Machine-learning estimates, not calculations

* bixbyite Y2O3, P_O substitution paired with an extra, interstitial H atom: ML-HSE06 (remark: shallow levels aren't counted) +4/+2 thermodynamic level below the CBM 3.7 eV
* β-Si3N4, nearest-neighbor pair of substitutional oxygen on the nitrogen sublattice and lanthanum replacing a silicon atom: ML-estimated HSE06 (remark: shallow levels aren't counted) charge transition level (+1/0) below the conduction band minimum 5.3 eV
* 4H-SiC (space group P63mc), extra, interstitial O atom beside substitutional Zn on the C sublattice: ML-HSE06 (remark: shallow levels aren't counted) CBM-referenced depth of ε(+2/+1) 2.65 eV
* polar orthorhombic HfO2, Na interstitial immediately neighbouring the Y-on-Hf substitution: ML-HSE06 (remark: shallow levels aren't counted) +1/0 thermodynamic level below the CBM 5.64 eV
* diamond cubic Si, P_Si-Pd_Si complex: surrogate HSE06 (remark: shallow levels aren't counted) distance of the +1/0 level below the conduction band 0.59 eV
* monoclinic ZrO2 (space group P21/c), C at an O site next to a Li atom occupying a Zr site: estimated HSE06 (remark: shallow levels aren't counted) ε(+3/+1) measured down from the conduction band edge 2.58 eV
* sapphire (Al2O3), Fe_i interstitial beside a Cu_i interstitial: ML-predicted HSE06 (remark: shallow levels aren't counted) distance of the +5/+4 level below the conduction band 7.06 eV
* alpha-quartz SiO2 (space group P3221), complex of silver at a silicon site and a missing oxygen atom: ML-estimated HSE06 (remark: shallow levels aren't counted) transition level below conduction band (+1/-1) 5.32 eV
* wurtzite GaN, V_Ga-K_i complex: ML-estimated HSE06 (remark: shallow levels aren't counted) ε(+1/0) measured down from the conduction band edge 2.43 eV
* germanium, nearest-neighbour configuration of one Ni atom in an interstitial position and Zn on the Ge sublattice: ML-HSE06 (remark: shallow levels aren't counted) 0/-1 thermodynamic level below the CBM 0.71 eV
* anatase TiO2, nearest-neighbor pair of a N atom at an interstitial site and Ta in place of one Ti atom: ML-predicted HSE06 (remark: shallow levels aren't counted) E_C − ε(+6/+4) 2.19 eV